Rough figures, taken from calculations and perturbed at random

At the approximate HSE06 level, the nearest-neighbour pair of O at an interstitial site and one Au atom in place of a host Si atom in silicon shows a fixed-charge binding energy for Au_Si(+1) + O_i(0) → Au_Si–O_i(+1) of 0.96 eV. At the approximate HSE06 level, a complex of an interstitial Na atom and one Sn atom in place of a host Si atom at nearest-neighbour separation in α-quartz SiO2 in P3221 (remark: the host may rearrange around Sn_Si–Na_i(-1); the host may rearrange around Na_i(-1)) shows a binding energy evaluated at the conduction band's bottom of 2.08 eV. According to approximate HSE06, Al on the Zr sublattice with substitutional Ti on the Hf site as its nearest neighbour in HfZrO4 in Pc (an ordered alloy) has a binding energy for all-neutral constituents of 0.72 eV. According to approximate HSE06, the Cl_O-V_Al pair in α-Al2O3 (remark: Cl_O–v_Al can rearrange into a lower defect; v_Al can rearrange into a lower defect) has a binding energy (positive if they attract) (Cl_O(+1) + v_Al(0) → Cl_O–v_Al(+1)) of 3.19 eV. At the approximate HSE06 level, one N atom in place of a host O atom directly beside Zn occupying one Sn site in rutile SnO2 shows a stabilization energy of the pair in N_O(0) + Zn_Sn(-2) → N_O–Zn_Sn(-2) of -0.07 eV. At the approximate HSE06 level, C on N's site next to a vacancy of N in cubic BN (remark: C_N–v_N can rearrange into a lower defect; v_N can rearrange into a lower defect) shows an association energy for C_N(-1) + v_N(0) → C_N–v_N(-1) of 0.42 eV. According to approximate HSE06, the La_Zr-Y_Zr pair in zircon, ZrSiO4 has a stabilization energy of the pair in La_Zr(-1) + Y_Zr(-1) → La_Zr–Y_Zr(-2) of -0.24 eV. At the approximate HSE06 level, Ga on Al's site next to Ge on Al's site in wurtzite AlN shows a complex binding energy, Ga_Al(0) + Ge_Al(-1) → Ga_Al–Ge_Al(-1) of -0.03 eV. According to approximate HSE06, substitutional C on the O site adjacent to one Mg atom in place of a host Hf atom in monoclinic HfO2 has a stabilization energy of the pair in C_O(+2) + Mg_Hf(-2) → C_O–Mg_Hf(0) of 1.98 eV. According to approximate HSE06, Cl on C's site next to interstitial F in 4H-SiC has a binding energy for Cl_C(+1) + F_i(-1) → Cl_C–F_i(0) of 1.67 eV. According to approximate HSE06, the nearest-neighbour pair of an extra O atom between lattice sites and a single Hf atom replacing Zr in monoclinic ZrO2 has a binding energy of the neutral pair of -0.01 eV. At the approximate HSE06 level, the N vacancy next to one P atom in place of a host Si atom in beta-Si3N4 in P63/m (remark: P_Si–v_N can rearrange into a lower defect) shows a fixed-charge binding energy (q = 0) of 2.11 eV. According to approximate HSE06, a nearest-neighbor pair of the In vacancy and substitutional S on the As sublattice in In0.5Ga0.5As, with In and Ga in alternate (001) planes (the real alloy is mostly random) (remark: v_In can rearrange into a lower defect) has a pair binding energy (S_As(+1) + v_In(-1) → S_As–v_In(0)) of 0.87 eV. According to approximate HSE06, a complex of Na on the Zn site and Si in place of one Zn atom in wurtzite ZnO in P63mc (remark: a level of Na_Zn may be missing) has a pair binding energy at total charge +1 of 1.5 eV. According to approximate HSE06, a carbon atom occupying a silicon site next to a vacancy on the silicon site in zinc-blende SiGe (an ordered alloy) (remark: C_Si–v_Si(0) can rearrange into a lower defect; C_Si–v_Si can rearrange into a lower defect; C_Si(0) can rearrange into a lower defect) has a binding energy of the neutral pair of 0.47 eV. According to approximate HSE06, the Si_La-O_i pair in hexagonal La2O3 in P-3m1 (remark: the host may rearrange around O_i(+2)) has a Fermi-level-dependent binding energy at the host's own trapped hole's level of -0.09 eV. According to approximate HSE06, the F_O substitutional defect directly beside the F-on-O substitution in rutile GeO2 has a binding energy (positive if they attract) (F_O(+1) + F_O(+1) → F_O–F_O(+2)) of -0.26 eV. According to approximate HSE06, Li on the Ga site paired with a H atom at an interstitial site in beta-Ga2O3 in C2/m has a binding energy (attraction positive) for Li_Ga(-2) + H_i(+1) → Li_Ga–H_i(-1) of 1.55 eV. At the approximate HSE06 level, a single In atom replacing Ga next to N on the As sublattice in zinc-blende GaAs in F-43m shows an equilibrium binding energy at mid-gap of 0.57 eV. According to approximate HSE06, Be in place of one Ga atom next to Cd in place of one Ga atom in α-GaN (remark: the host may rearrange around Be_Ga–Cd_Ga(+1)) has a pair binding energy at total charge +1 of 0.85 eV. According to approximate HSE06, a complex of Al on the Y site and substitutional Si on the Y sublattice in bixbyite Y2O3 has a binding energy associated with Al_Y(0) + Si_Y(+1) → Al_Y–Si_Y(+1) of 0.76 eV. At the approximate HSE06 level, a vacancy of In next to interstitial H in bixbyite In2O3 in Ia-3 (remark: the host may rearrange around v_In–H_i(+2); v_In(+2) can rearrange into a lower defect; the host may rearrange around v_In(+2)) shows a binding energy for E_F pinned at the host's own trapped hole's level of 0.46 eV. At the approximate HSE06 level, a vacant Ge site next to a F atom at an interstitial site in germanium shows a pair binding energy for a Fermi level at mid-gap of 1.2 eV. According to approximate HSE06, the H_i-H_i complex in anatase TiO2 has a charge-neutral pair binding energy of -0.39 eV. According to approximate HSE06, a complex of the Al monovacancy and substitutional Hf on the Al site at nearest-neighbour separation in rhombohedral LaAlO3 in R-3c (remark: the host may rearrange around Hf_Al–v_Al(+1)) has a defect-pair binding energy for Hf_Al(+1) + v_Al(0) → Hf_Al–v_Al(+1) of 0.52 eV. At the approximate HSE06 level, a nearest-neighbor pair of substitutional Si on the C sublattice and a Be atom occupying a C site in C in Fd-3m shows a binding energy (positive if they attract) (Be_C(-1) + Si_C(0) → Be_C–Si_C(-1)) of 0.09 eV. At the approximate HSE06 level, interstitial H immediately neighbouring a single Hf atom replacing In in InGaZnO4 in P2/m (an ordered alloy) shows a binding energy (positive if they attract) (Hf_In(+1) + H_i(+1) → Hf_In–H_i(+2)) of -0.47 eV. According to approximate HSE06, the 1NN complex of a single B vacancy with As occupying one B site in cubic BAs has a reaction energy gain for As_B(+1) + v_B(-2) → As_B–v_B(-1) of 2.46 eV. At the approximate HSE06 level, the nearest-neighbour configuration of the Te monovacancy and a vacant Te site in zinc-blende CdTe in F-43m shows an energy released by the reaction v_Te(0) + v_Te(+2) → v_Te–v_Te(+2) of 0.54 eV.